Estimates for ideal, clean interfaces

compound & method & remark & result \\
\hline
R32 Ni3Se2(10-11) on Pm-3m Ca3PN(100) & surrogate r2SCAN+rVV10 & this method failed a lab check: work of separation & work of separation per unit area 1.2 J m-2 \\
tetragonal NiSi₃P₄(100) covered by tetragonal TiAl₃(001) & surrogate r2SCAN+rVV10 & this method failed a lab check: work of separation & work of separation per unit area 2.7 J m-2 \\
hexagonal WB₂(0001) covered by cubic Th(111) & surrogate r2SCAN+rVV10 & - & work of separation per unit area 3.8 J m-2 \\
Na(110)/WO₃(010) & surrogate r2SCAN+rVV10 & this method failed a lab check: a work of adhesion's change between two substrates & interface separation energy 1.7 J m-2 \\